Properties predicted by machine learning (not simulated directly)

Calculations on interstitial Ni in ErCuO2 in Pnma (in the growth that favours it most) with ML-r2SCAN with HSE06 band edges (remark: further charges may be stable) yield a formation energy for EF in the middle of the band gap of 2.68 eV. With ML-r2SCAN, we obtain for Al4C in P-1 a predicted energy gap of 0.00 eV. With ML-r2SCAN+rVV10, we obtain for BaMg2P2 (10-11) [P-3m1] deposited on RuO2 (101) [P4_2/mnm] (remark: this method failed a lab check) a work of separation per unit area of 1.37 J/m². Calculations on H7KO4Tc2 in P2_1/m with ML-r2SCAN and r2SCAN+rVV10 yield a static εr of 7.3. With ML-r2SCAN, we obtain for Co4LiP12 in Im-3 a plasma energy of 1.94 eV. With ML-RPBE, we obtain for the (10-10) face of AsTi in P6_3/mmc a RPBE adsorption energy of H of -0.40 eV. With ML-r2SCAN, we obtain for crystalline MoZrN2 deposited on amorphous HfO2, interfacial oxygen 2 nm⁻² (remark: a learned potential made the glass; this method failed a lab check) an eWF of 4.33 eV. Calculations on RhTe (10-10) [P6_3/mmc] deposited on Ag2O (100) [Pn-3m] with ML-r2SCAN+rVV10 with HSE06 band edges (remark: this method failed a lab check) yield an n-type Schottky barrier height of 0.25 eV. With ML-r2SCAN+rVV10, we obtain for a-(Y2O3)0.325(SiO2)0.358(TiO2)0.318 (remark: a learned potential made the glass) a Young's modulus (Y) of 105 GPa. With ML-r2SCAN+rVV10 with HSE06 band edges, we obtain for Ir (110) [Fm-3m] deposited on SnSe (100) [Pnma] (remark: this method failed a lab check) an n-type Schottky barrier height of 0.17 eV. With ML-r2SCAN with HSE06's shift, we obtain for a-(P2O5)0.667(TiO2)0.333 (remark: a learned potential made the glass; this method failed a lab check) a predicted Tauc bandgap Eg of 4.22 eV. With ML-r2SCAN, we obtain for YW deposited on amorphous Al2O3 (remark: a learned potential made the glass; this method failed a lab check) an eWF of 3.37 eV. Calculations on interstitial H in CaGd6V4O20 in P-1 with ML-HSE06 (remark: further charges may be stable) yield a (+/0) level relative to the valence band maximum of 2.95 eV. Calculations on Mo56Ti22Zr22 amorphous alloy with ML-r2SCAN (remark: a learned potential made the glass) yield a material density of 7.88 g cm⁻³. Calculations on LiCr2Mo3O12 in P-1 with ML-HSE06 yield an E_form of -2.07 eV per atom. Calculations on the Ni2In3/InGaP2 (110) interface with ML-r2SCAN yield an interfacial energy of 0.83 J/m².